Surrogate-model predictions

Task: estimate the ML-predicted r²SCAN+rVV10 result for P6/mmm ThIr5(0001) on Fd-3m YRh2(111).
Answer: separation work 5.9 J/m2